Estimates, from a fitted model

For each compound: ML-estimated work function [electronvolts]; ML-estimated hardness [gigapascals]; ML-estimated bulk modulus [gigapascals]
aluminum monoselenide (AlSe): 5.36 1.82 30
H6PdCNCl3: 5.18 1.26 14
HfC0.8036N0.0164: 3.56 18.4 220
Si2Pt: 4.81 10.3 170
CuBiSe2: 5.23 1.32 50
ZrAs2Se6: 5.30 1.14 23
La0.9Sr0.1MnO3: 4.38 9.2 140
KMoP: 2.48 3.21 36
Ge0.67Sn0.33: 4.60 4.63 65
SnSeBr: 4.89 0.77 21
Sr0.9La0.1Si6: 3.95 6.9 80
Bi0.83Sb1.17Te4Pb [R-3m]: 5.07 0.58 40
Ca2.3Tb2.7Ge4: 3.06 4.18 66
BaNiSeI: 3.72 1.66 34
Co5B2: 4.47 11.7 250
CuAgHS: 4.79 1.40 53